Rough figures, taken from calculations and perturbed at random

approximate HSE06 predicts that the N-Si pair (N(O)–Si(Hf)) in m-hafnia has a transition level below conduction band (+2/-1) of 3.85 eV. approximate HSE06 gives the B vacancy in cubic boron arsenide (space group F-43m, No. 216) a transition level below conduction band (-2/-3) of 0.22 eV. approximate HSE06 gives the F-N pair (F(C)–N(C)) in 4H-silicon carbide (remark: F_C–N_C(+4) may not be converged) a transition level below conduction band (+4/+2) of 2.85 eV. approximate HSE06 gives the C-vacancy pair (C(Ga)–V(Ga)) in hexagonal gallium nitride a transition level below conduction band (+1/0) of 2.47 eV. approximate HSE06 gives the C-C pair (C(N)–C(N)) in sinoite (disilicon dinitride oxide) a transition level below conduction band (-1/-2) of 3.24 eV. approximate HSE06 predicts that the Sb-F pair (Sb(Si)–F(i)) in zinc-blende SiGe (space group F-43m, No. 216) (ordered arrangement of the alloy atoms) (remark: Sb_Si–F_i(+2) can rearrange into a lower defect; at or just beyond a band edge in HSE06) has a transition level below conduction band (+2/0) of 1.36 eV. approximate HSE06 predicts that the Sr-H pair (Sr(La)–H(i)) in rhombohedral perovskite LAO has a transition level below conduction band (0/-2) of 0.87 eV. approximate HSE06 predicts that Y on Zr's site next to interstitial H in monoclinic ZrO2 (space group P21/c) has a transition level below conduction band (+1/0) of 4.85 eV. approximate HSE06 gives an arsenic–gallium divacancy (V(As)–V(Ga)) in zinc-blende gallium arsenide (space group F-43m, No. 216) a transition level below conduction band (0/-2) of 0.14 eV. approximate HSE06 gives the Na-H pair (Na(Ca)–H(i)) in fluorite calcium fluoride a transition level below conduction band (+1/0) of 9.63 eV. approximate HSE06 predicts that the F-La pair (F(O)–La(Hf)) in HZO (space group Pc, No. 7) (ordered arrangement of the alloy atoms) (remark: the host may rearrange around F_O–La_Hf(+2)) has a transition level below conduction band (+2/+1) of 5.45 eV. approximate HSE06 gives the B-Zr pair (B(Si)–Zr(Si)) in α-quartz silica (remark: the host may rearrange around B_Si–Zr_Si(+1)) a transition level below conduction band (+1/0) of 7.38 eV.